# Machine-learning estimates for materials that may not exist (not simulated directly)

With ML-r²SCAN+rVV10, we obtain for GaAlSb2 (I-42d) a net magnetic moment μ of 0.000 Bohr magnetons per atom.